Values estimated by a neural network for materials that may not exist

ML-r2SCAN+rVV10 gives TiSeS (No. 164) a bulk modulus of 37.8 GPa.
ML-r2SCAN gives Rh7PdIn9Ba9 (No. 8) a plasma frequency of 2.14 eV.
ML-r2SCAN gives the AuAl2/Si(110) metal-semiconductor junction, with segregated Ga an interface energy of 1.00 J/m².
ML-r2SCAN, quasi-harmonic to first order predicts that Zn5Sn (No. 65) has a mean linear thermal expansion at 300 K by r2SCAN of 26.8 10⁻⁶/K.